Machine-learning estimates, not calculations

formula & theory & remark & work of interfacial separation [J m-2] \\
\hline
Ni$_3$Sn$_4$(20$\bar{1}$) (C2/m)/NaHoS$_2$(0001) (R$\bar{3}$m) & ML-r2SCAN+rVV10 & this method failed a lab check: work of separation & 0.73 \\
Pm-3m Fe4N(111) on Pm-3m SrTiO3(100) & ML-r2SCAN+rVV10 & this method failed a lab check: work of separation & 2.05 \\